README: all listed values are machine-learned estimates of what the stated method would give and should not be cited as calculations or measurements. Some random noise has been added.

If you need the best-site segregation energy for the Ga_Si substitutional defect at the Si (001) face beneath a layer of Ni$_2$In$_3$ (remark: an idealized interface), ML-DFT-r2SCAN gives about -1.4 eV.
Q: What is the ML-DFT-r2SCAN interface segregation energy (referenced to the dopant inside the semiconductor, negative if the best interface site attracts it) for Sn occupying one Ge site at the interface of Ge (001) with an overlayer of ScRu (remark: an idealized interface)? A: -0.4 eV.
At the ML-DFT-r2SCAN level, the segregation energy per atom (most stable interface position minus a position inside the semiconductor) for Pb on Si (110) with a single F interstitial at the interface (remark: an idealized interface) is -2.46 eV.
Evaluating the work of separation after relaxation for the Ni (001)/LiF (110) interface after the addition of O impurities at 5.2e14 cm⁻² (remark: this method failed a lab check: a work of adhesion's change between two substrates) with ML-r2SCAN+rVV10 gives 0.62 J m-2.
